Properties predicted by machine learning for materials that may not exist (not simulated directly)

Formula	Symmetry	Functional	Reflectance (450 nm) [%]
Hf-W-Cr compound Hf2WCr3	R-3m	ML-r²SCAN	59.4
Ta-Al-Ni compound Ta4Al3Ni	Ia-3d	ML-r²SCAN	50.6
Rh-Mg-Sn compound Rh2MgSn2	P4/mbm	ML-r²SCAN	43.4
Zr-Mn compound ZrMn	Cmcm	ML-r²SCAN	49.4
Ti-Nb-Al compound Ti2NbAl5	I4/mmm	ML-r²SCAN	50.8
zirconium aluminum indium carbide Zr7Al5In2C9	P6222	ML-r²SCAN	42.3
W-Ga compound W2Ga5	P4/mbm	ML-r²SCAN	48.4
Lu3RuBi5	P63/mcm	ML-r2SCAN+rVV10	53.6